Surrogate-model predictions

## Pnma YScO3(001) on P-4m2 AlInP2(100) [zincblende (110)]
ML-estimated r2SCAN+rVV10 results
work of separation per unit area: 2.11 J/m^2

## cubic ZnSe (110) on a perovskite NdScO3 (001) substrate
ML-estimated r2SCAN+rVV10 results
work of separation per unit area: 1.23 J/m^2

## F-43m ScNiSb(110) on Ama2 Sr2GeSe4(010)
ML-estimated r2SCAN+rVV10 results
work of separation per unit area: 1.05 J/m^2

## tetragonal BaTiO3 (100) on a tetragonal Ba2SnO4 (001) substrate
ML-estimated r2SCAN+rVV10 results
work of separation per unit area: 2.77 J/m^2

## Hf (0001) on a CaWO4 (001) substrate
ML-estimated r2SCAN+rVV10 results
remark: this method failed a lab check: a work of adhesion's change between two substrates
interface separation energy: 2.16 J/m^2

## cubic TbHg (110) on a hexagonal Zr (10-11) substrate
ML-estimated r2SCAN+rVV10 results
work of separation per unit area: 2.74 J/m^2

## hexagonal Pm (0001) on a bcc Nb (100) substrate
ML-estimated r2SCAN+rVV10 results
work of separation per unit area: 2.95 J/m^2

## A15 Cr3Si (111) on a trigonal HfTe2 (0001) substrate
ML-estimated r2SCAN+rVV10 results
work of separation per unit area: 1.47 J/m^2

## cubic Ca (100) on a tetragonal MoSi2 (001) substrate
ML-estimated r2SCAN+rVV10 results
work of separation per unit area: 2.12 J/m^2

## I41md NbP(001) on F-43m GaSb(110)
ML-estimated r2SCAN+rVV10 results
remark: this method failed a lab check: work of separation
work of separation per unit area: 2.5 J/m^2

## hexagonal Hf5Ge3 (10-10) on a cubic MgAu (110) substrate
ML-estimated r2SCAN+rVV10 results
work of separation per unit area: 2.95 J/m^2

## orthorhombic NbB (001) on an orthorhombic Pd3S (110) substrate
ML-estimated r2SCAN+rVV10 results
work of separation per unit area: 4.11 J/m^2

## CsCl-type NdHg (100) on an α-Th (100) substrate
ML-estimated r2SCAN+rVV10 results
work of separation per unit area: 2.09 J/m^2

## cubic BaNbO3 (100) on a cubic Ge (100) substrate
ML-estimated r2SCAN+rVV10 results
remark: this method failed a lab check: work of separation
work of separation per unit area: 1.98 J/m^2

## tetragonal CaHI (001) on a fluorite ThO2 (111) substrate
ML-estimated r2SCAN+rVV10 results
work of separation per unit area: 0.29 J/m^2

## Fd-3m LuRh2(110) on Fm-3m NaBr(110)
ML-estimated r2SCAN+rVV10 results
remark: this method failed a lab check: work of separation
work of separation per unit area: 0.78 J/m^2

## I4/mmm In(110) on R-3m RbLaO2(10-14)
ML-estimated r2SCAN+rVV10 results
remark: this method failed a lab check: work of separation
work of separation per unit area: 0.63 J/m^2

## Al (111) on a Sr-ended SrMoO3 (001) substrate
ML-estimated r2SCAN+rVV10 results
remark: this method has passed no lab check, and failed one on pairs that react
interface separation energy: 1.03 J/m^2

## L12 ScRh3 (100) on a cubic TiRu (100) substrate
ML-estimated r2SCAN+rVV10 results
work of separation per unit area: 5.73 J/m^2

## tetragonal Nb4N5 (001) on a tetragonal Ba2PbO4 (001) substrate
ML-estimated r2SCAN+rVV10 results
remark: this method failed a lab check: work of separation
work of separation per unit area: 2.29 J/m^2

## fcc Pt (110) on an α-Th (100) substrate
ML-estimated r2SCAN+rVV10 results
work of separation per unit area: 5.79 J/m^2

## fcc Pb (100) on a hexagonal V2AlC (0001) substrate
ML-estimated r2SCAN+rVV10 results
work of separation per unit area: 2.64 J/m^2

## fcc Rh (100) on a chalcopyrite CuAlTe2 (103) substrate
ML-estimated r2SCAN+rVV10 results
remark: this method failed a lab check: work of separation
work of separation per unit area: 2.91 J/m^2

## Al (001) on a Ni2B (112) substrate
ML-estimated r2SCAN+rVV10 results
remark: this method has passed no lab check, and failed one on pairs that react
interface separation energy: 3.84 J/m^2